- amorphous Si0.6Ta0.28Al0.12O2.08: ML-r2SCAN+rVV10 (remark: a learned potential made the glass) density (d) 3.81 g/cm³
- amorphous Al0.6Nb0.4O1.9: ML-r2SCAN+rVV10 (remark: a learned potential made the glass) density (d) 3.95 g/cm³
- amorphous Al0.69Hf0.31O1.655: ML-r2SCAN+rVV10 (remark: a learned potential made the glass) density (d) 5.60 g/cm³
- amorphous Te0.63La0.16Bi0.12Ta0.09O1.905: ML-r2SCAN+rVV10 (remark: a learned potential made the glass) density (d) 6.15 g/cm³
- amorphous Si0.52B0.29Zr0.19O1.855: ML-r2SCAN+rVV10 (remark: a learned potential made the glass) density (d) 2.70 g/cm³
- amorphous Al0.42Y0.3Hf0.28OxNy (N/(N+O) = 0.39): ML-r2SCAN+rVV10 (remark: a learned potential made the glass) density (d) 5.90 g/cm³
- amorphous Si0.45Y0.27B0.21Al0.07O1.725: ML-r2SCAN+rVV10 (remark: a learned potential made the glass) density (d) 3.19 g/cm³
- amorphous Si0.54Ca0.46O1.54: ML-r2SCAN+rVV10 (remark: a learned potential made the glass) density (d) 2.77 g/cm³
- amorphous Ti0.44Ba0.23La0.22Zr0.11O1.66: ML-r2SCAN+rVV10 (remark: a learned potential made the glass) density (d) 5.00 g/cm³
- amorphous Ag26Se32Te35Ti7: ML-r2SCAN+rVV10 (remark: a learned potential made the glass) density (d) 6.31 g/cm³
- amorphous Zr0.87Al0.13O1.935: ML-r2SCAN+rVV10 (remark: a learned potential made the glass) density (d) 5.28 g/cm³
- amorphous Co52Mg31Zn17 oxide: ML-r2SCAN+rVV10 (remark: a learned potential made the glass) density (d) 4.77 g/cm³
- amorphous Y0.74B0.26OxNy (N/(N+O) = 0.32): ML-r2SCAN+rVV10 (remark: a learned potential made the glass) density (d) 4.68 g/cm³
- amorphous B10Co71Nb19: ML-DFT-r2SCAN (remark: a learned potential made the glass) density (d) 8.67 g/cm³
- amorphous Bi0.51Ta0.2Zr0.19Ge0.1O1.845: ML-r2SCAN+rVV10 (remark: a learned potential made the glass) density (d) 7.57 g/cm³
- amorphous Zr86W14 oxide: ML-r2SCAN+rVV10 (remark: a learned potential made the glass) density (d) 5.74 g/cm³
- amorphous Hf0.57Zr0.34Ti0.09O2: ML-r2SCAN+rVV10 (remark: a learned potential made the glass) density (d) 7.67 g/cm³
- amorphous Ta0.81Bi0.12Ba0.07O2.275: ML-r2SCAN+rVV10 (remark: a learned potential made the glass) density (d) 7.63 g/cm³
- amorphous S49Sn31Te8W12: ML-r2SCAN+rVV10 (remark: a learned potential made the glass) density (d) 4.97 g/cm³
- amorphous Hf0.84K0.16O1.76: ML-r2SCAN+rVV10 (remark: a learned potential made the glass) density (d) 8.56 g/cm³
- amorphous K0.69Y0.22Si0.09OxNy (N/(N+O) = 0.2): ML-r2SCAN+rVV10 (remark: a learned potential made the glass) density (d) 3.47 g/cm³
- amorphous P0.55Bi0.45O2.05: ML-r2SCAN+rVV10 (remark: a learned potential made the glass) density (d) 5.67 g/cm³
- amorphous Ga18Mg8S31Sb43: ML-r2SCAN+rVV10 (remark: a learned potential made the glass) density (d) 4.80 g/cm³
- amorphous Co53Cr33La14: ML-DFT-r2SCAN (remark: a learned potential made the glass) density (d) 7.35 g/cm³